Properties predicted by machine learning for possibly hypothetical materials (not simulated directly):

ML-r2SCAN run on intermetallic CaPd2Zn2 [I4/mmm] finished: ΔEf = -0.59 eV per atom
ML-PBEsol run on (01-12)-oriented TaTiNb12Te8S6 surface [P-3m1] finished: electron work function = 4.21 eV
ML-r2SCAN on a learned potential's paths run on hafnium nitride (Hf3N4) [P2/c], hafnium hopping between interstitial positions, ion charge: 3, path: the easiest finished: activation energy for migration = 1.92 eV
ML-r2SCAN+rVV10 with HSE06 band edges run on Ni(001) on ScPO4(100) (zircon structure) finished: n-SBH = 2.20 eV
ML-r2SCAN+rVV10 with HSE06 band edges run on vanadium(110)/α-cristobalite-type silica(101) finished: n-SBH = 3.17 eV
ML-r2SCAN run on (104)-oriented intermetallic PtCuAuIn surface [I-4m2] finished: electron work function = 4.65 eV
ML-r2SCAN run on (001)-oriented Cs2S2O5 surface [P2_1/m], from the bulk band edges finished: ionization energy = 5.10 eV
ML-r2SCAN with HSE06 band edges run on calcium cadmium selenide (CaCd3Se4) [I-42m], In_Cd defect (remark: further charges may be stable) finished: donor level (+1/0) above Ev = 2.07 eV
ML-HSE06 run on amorphous Si0.75Y0.25O1.875 (remark: a learned potential made the glass) finished: predicted Eg including tail states = 5.89 eV
ML-r2SCAN+rVV10 run on C37H28O4 [I-4] finished: electron effective mass m* = 8.8 m_0
ML-r2SCAN+rVV10 with HSE06 band edges run on Pnma GdScO3(100) on Pnna SnWO4(010) (remark: 4f levels left out) finished: valence band offset of GdScO3 with respect to SnWO4 = -1.73 eV
ML-r2SCAN run on LaScInAg [P4mm] finished: ΔEf = -0.42 eV per atom
ML-r2SCAN+rVV10 run on Cu2CoSiS4 [Pmn2_1] finished: predicted band gap = 0.82 eV
ML-r2SCAN+U, with HSE06's ε∞ run on Lu2ZnO4 [Pmc21] finished: static dielectric constant = 14.2
an ML model of a dielectric-dependent hybrid+SOC run on BaTi0.5Ge0.5O3/barium stannate interface, pseudomorphic on SrTiO3(001) (remark: this method failed a lab check) finished: valence band offset of BaTi0.5Ge0.5O3 with respect to BaSnO3 = 0.75 eV
ML-HSE06+SOC run on InGaAs (In fraction 0.375)/InGaAs (In fraction 0.5) interface, pseudomorphic on GaAs(001) (remark: this method failed a lab check) finished: conduction band offset of In0.5Ga0.5As with respect to In0.375Ga0.625As = -0.02 eV
ML-r2SCAN+rVV10 run on sodium(110)/corundum-type alumina(0001) (remark: this method failed a lab check) finished: W_sep = 1.14 J/m^2
ML-r2SCAN+rVV10 with HSE06 band edges run on Ta2Se/ML germanium selenide (remark: this method failed a lab check) finished: n-SBH = 0.68 eV
ML-r2SCAN run on holmium indium carbide (Ho5In3C4) [P4/mbm] finished: bulk modulus = 92 GPa
ML-r2SCAN with HSE06 band edges run on TiZn3/gallium phosphide (100) interface (remark: this method failed a lab check) finished: n-SBH = 1.04 eV
ML-r2SCAN+rVV10 run on amorphous Zr0.57Al0.43O1.785 (remark: a learned potential made the glass) finished: mass density = 4.67 g/cm3
ML-HSE06 run on Ra6SrZr(BO3)6 [R-3], Li_Sr defect (remark: further charges may be stable) finished: acceptor ionization energy (0/-1) = 0.80 eV
ML-r2SCAN run on AlCu13 [P-1], neutral Cu vacancy, Cu-rich finished: formation enthalpy = 0.85 eV
ML-r2SCAN, quasi-harmonic to first order run on osmium beryllium germanide (OsBeGe) [Fdd2] finished: mean linear thermal expansion coefficient at 300 K from r2SCAN = 6.5 ppm/°C
ML-r2SCAN with HSE06's shift run on amorphous Co65Ti19Al16 oxide (remark: a learned potential made the glass; this method failed a lab check) finished: predicted Tauc band gap = 3.89 eV
ML-HSE06 run on (100)-oriented Ca3Si2As4 surface [C2/c], from the bulk band edges finished: ionization energy = 3.81 eV
ML-r2SCAN+rVV10 with HSE06 band edges run on rhombohedral antimony(0001) contact on ε-ZnO2H2(001) (remark: this method failed a lab check) finished: n-SBH = 1.63 eV
ML-r2SCAN+rVV10 with HSE06 band edges run on orthorhombic La3TaO7(110)/monoclinic hafnium trisulfide (001) interface finished: valence band offset of La3TaO7 with respect to HfS3 = 0.68 eV
ML-r2SCAN run on scandium carbide (Sc4C3) [R-3m], (11-20) surface, from the bulk band edges finished: ionization energy = 3.18 eV
ML-r2SCAN run on PaAsO5 [C2/c] finished: electron effective mass m* = 16.7 m_0
ML-r2SCAN run on intermetallic YPdSn3 [I4mm] finished: Drude plasma frequency = 4.14 eV
ML-r2SCAN run on intermetallic NbGa [I4_1md] (remark: without LO-TO splitting) finished: maximum zone-center phonon frequency (no LO-TO splitting) = 270 1/cm